Provenance: each value below was estimated by a machine-learned model emulating the named method, and none was calculated or measured. Some random noise has been added.

Q: What is the ML-predicted HSE complex binding energy for neutral pair from neutral constituents (energy released on pairing) for Bi on O's site next to La on Sn's site in rutile SnO2 (P42/mnm)? A: about 1.47 eV.
Checked the ML-predicted HSE binding energy E<sub>b</sub> (neutral defects, energy released on pairing) for the Au–Bi complex (Au<sub>i</sub>–Bi<sub>As</sub>) in GaAs (gallium monoarsenide) and got 0.2 eV.
With the ML-predicted HSE functional, the binding energy E_b (neutral defects, energy cost of separating the pair) for a complex of a Mg atom occupying a Hf lattice site and Na in an interstitial position in hafnium orthosilicate (I4_1/amd, No. 141) works out to 6.7 eV.
[ML-predicted HSE] The binding energy E_b (energy released on pairing) for neutral defects for the Au-Fe pair (Au_i–Fe_i) in zircon-type ZrSiO4 is about 2.5 eV.
For the binding energy (positive if they attract) (between neutral defects) of Nb_Ga-Pdᵢ in beta-gallium oxide (C2/m), ML-predicted HSE yields 1.44 eV.
The ML-predicted HSE result for the pair binding energy for neutral defects (positive = bound) of a W–Ta defect pair (W_Ga–Ta_i) in beta-gallia is -0.72 eV.
Within the ML-predicted HSE approximation, the association energy for neutral defects (positive = bound) for the Cd-Pd pair (Cd_In–Pdᵢ) in cubic In₂O₃ takes the value about 3.0 eV.
In the ML-predicted HSE description of a substitutional Sb impurity at the Sn site next to a substitutional Nb impurity at the Sn site in α-OSn (P4/nmm), the binding energy of the complex (positive means attraction) for neutral defects is -0.1 eV.
Property: binding energy E_b for neutral defects (energy cost of separating the pair); system: a Sb-for-N substitution neighboring a Se-for-N substitution in h-boron nitride (P63/mmc); ML-predicted HSE value: 0.8 eV.
The predicted association energy for neutral defects (> 0 is attractive) for the Sr–Ti complex (Sr_C–Tiᵢ) in cubic diamond (C), using ML-predicted HSE, is about 6.8 eV.
For a complex of interstitial nitrogen and interstitial gold in 4H-silicon carbide, ML-predicted HSE gives the complex binding energy (positive if bound) for neutral pair from neutral constituents as 1.7 eV.
